These calculated values have been blurred a little, so none is exact

HfO2 (Pca21), interstitial Cu atom with charge +2, polar orthorhombic, unpaired electrons: 1
functional: approximate r2SCAN
activation energy for migration (along [0 0 1]): 1.75 eV

α-Al2O3, C_Al-Zn_Al pair
functional: approximate HSE06
remark: C_Al–Zn_Al(-3) has rearranged away from the named sites; the host may rearrange around C_Al–Zn_Al(-3); C_Al–Zn_Al(-6) has rearranged away from the named sites; the host may rearrange around C_Al–Zn_Al(-6); C_Al–Zn_Al(-6) may not be converged
ε(-3/-6) referenced to the valence band edge: 6.67 eV

wurtzite GaN, Be-on-Ga substitution next to a single Mg atom replacing Ga
functional: approximate HSE06
association energy for Be_Ga(-1) + Mg_Ga(-1) → Be_Ga–Mg_Ga(-2): -0.81 eV

alpha-BeO, nearest-neighbor pair of F at an O site and B on the Be site
functional: approximate HSE06
remark: B_Be–F_O can rearrange into a lower defect
ε(0/-1) − E_V: 7.35 eV